Surrogate-model predictions

ML-hybrid DFT (HSE06) gives indium replacing carbon neighboring aluminum replacing silicon in 4H-silicon carbide (remark: shallow levels aren't counted) a transition level above valence band (-1/-2) of 2.51 eV. surrogate hybrid DFT (HSE06) gives the chlorine interstitial neighboring a substitutional gold impurity in Si (silicon) (remark: shallow levels aren't counted) a transition level above valence band (+2/+1) of 0.01 eV. ML-predicted hybrid DFT (HSE06) predicts that tungsten replacing zirconium neighboring nitrogen replacing oxygen in monoclinic HfZrO4 (HZO) in #7 (an ordered alloy) has a binding energy (positive if they attract) (Fermi level at the conduction band's bottom) of -0.44 eV. estimated hybrid DFT (HSE06) gives yttrium replacing gallium neighboring calcium replacing gallium in β-gallium(III) oxide a binding energy (positive if they attract) (between neutral defects) of 0.09 eV. ML-hybrid DFT (HSE06) predicts that silicon replacing lanthanum neighboring boron replacing aluminum in rhombohedral perovskite LAO (remark: shallow levels aren't counted) has a transition level above valence band (+2/+1) of 0.6 eV. ML-estimated hybrid DFT (HSE06) gives tantalum replacing tin neighboring germanium replacing tin in tetragonal rutile tin dioxide a binding energy (positive if they attract) (Ge_Sn(+1) + Ta_Sn(+1) → Ge_Sn–Ta_Sn(+2)) of -0.2 eV. ML-estimated hybrid DFT (HSE06) predicts that tantalum replacing aluminum neighboring phosphorus replacing aluminum in alpha-aluminum oxide in #167 (remark: shallow levels aren't counted) has a transition level above valence band (+1/0) of 5.3 eV. estimated hybrid DFT (HSE06) predicts that the hydrogen interstitial neighboring the copper interstitial in cubic diamond (carbon) has a binding energy (positive if they attract) (Fermi level at the conduction band's bottom) of 0.46 eV. surrogate hybrid DFT (HSE06) gives Ba on Hf's site next to Hf on O's site in monoclinic HfO2 in P21/c (remark: shallow levels aren't counted) a transition level above valence band (-1/-2) of 4.43 eV. ML-predicted hybrid DFT (HSE06) gives P on O's site next to Re on In's site in bixbyite In2O3 in Ia-3 a binding energy (positive if they attract) (P_O(+5) + Re_In(+3) → P_O–Re_In(+8)) of -3.5 eV. ML-estimated hybrid DFT (HSE06) predicts that Cl on N's site next to interstitial Li in h-BN in P63/mmc (remark: shallow levels aren't counted) has a transition level below conduction band (+1/-1) of 1.02 eV. surrogate hybrid DFT (HSE06) predicts that the fluorine interstitial neighboring lutetium replacing gallium in GaN (gallium nitride) has a binding energy (positive if they attract) (Lu_Ga(0) + F_i(0) → Lu_Ga–F_i(0)) of 0.68 eV. surrogate hybrid DFT (HSE06) gives Re on Zr's site next to interstitial K in monoclinic ZrO2 in P21/c a binding energy (positive if they attract) (Fermi level at the conduction band's bottom) of 0.77 eV. ML-predicted hybrid DFT (HSE06) predicts that interstitial manganese diffusion in InP (indium phosphide) (neutral charge state) has a migration barrier of 0.65 eV. ML-predicted hybrid DFT (HSE06) predicts that the copper interstitial neighboring silicon replacing tungsten in 2H-tungsten disulfide in #194 (remark: shallow levels aren't counted) has a transition level above valence band (0/-1) of 0.1 eV. ML-hybrid DFT (HSE06) predicts that an indium interstitial neighboring niobium replacing gallium in monoclinic InGaZnO4 (IGZO) in #10 (an ordered alloy) (remark: shallow levels aren't counted) has a transition level above valence band (+2/+1) of 2.76 eV.